Estimates for ideal, clean interfaces

We ran estimated r2SCAN+rVV10 on a Cmce CoGe2(111)/F-43m AlAs(110) stack (remark: this method failed a lab check: work of separation) and found that its work of separation is 1.21 J/m².

When an I41/amd Sn(101)/Cmcm Y3Ge4(001) stack is calculated with estimated r2SCAN+rVV10, the work of separation is 1.46 J/m².